Output of a DFT surrogate (not simulated directly).

CaCsLaMnSrTe5 in R3, #146 by ML-HSE06 -> estimated band gap 2.45 eV
FeIrRh6 in P4/mmm, #123 by ML-r2SCAN -> plasma frequency 5.01 eV
CaCd3Se4 in P-43m, #215 by ML-r2SCAN -> mean linear thermal expansion at 300 K 3.8 ppm/K
Cr16NbO88Ta15 in R3m, #160 by ML-r²SCAN+rVV10 -> formation energy -2.39 eV/atom
In0.0625Al0.25Ga0.6875As/InAlP (37.5% In) on GaAs(001) by ML-HSE06+SOC (remark: this method failed a lab check) -> electron barrier from the first layer into the second -0.10 eV
CNb3Pb in Pm-3m, #221 by ML-r2SCAN -> phonon-limited resistivity at 300 K 56 μΩ cm
Ag2BGaS4 in I-4, #82 by ML-r2SCAN -> mean lattice thermal conductivity with one isotope of each element at 300 K by the Boltzmann equation in r2SCAN 0.96 W/(m K)
Hf3Ir3Nb3TiZr in P3m1, #156 by ML-r2SCAN -> plasma frequency 3.54 eV
Cd4ZnTe5 in R3m, Cu on Zn's site by an ML model of the study of a defect (r²SCAN+rVV10, against HSE06's band edges, with one trapped carrier's self-interaction removed) (remark: further charges may be stable) -> defect's formation energy in mid-gap, under the growth that favours it 0.09 eV
Fm-3m Mg2Sn(111) on I4/mcm KInTe2(110), fit 2 by ML-r²SCAN+rVV10 (remark: this method failed a lab check) -> work of separation 0.44 J/m²
single-layer PtTe2/Mg(0001) by ML-r²SCAN+rVV10 with HSE06 band edges (remark: this method failed a lab check) -> electron barrier 0.85 eV
β-Al0.25In0.5Ga1.25O3/β-(Al0.125Ga0.875)2O3 on β-AlGaO3(010) by an ML model of a dielectric-dependent hybrid+SOC (remark: this method failed a lab check) -> hole barrier from the first layer into the second 0.19 eV
Hf2Nd2OPd in P2_1, #4 by ML-r2SCAN -> bulk modulus 98 GPa
RaTaSe3 in P63/mmc by ML-r²SCAN+rVV10 -> formation energy -1.50 eV/atom
amorphous In-Sn-Ga-Al-O (cation ratio In:Sn:Ga:Al = 57:30:11:2) by ML-r²SCAN+rVV10 (remark: a learned potential made the glass) -> Young's modulus 115 GPa
Zn3SNO8 in P21/c, (101) surface by ML-r2SCAN -> surface energy 0.48 J/m2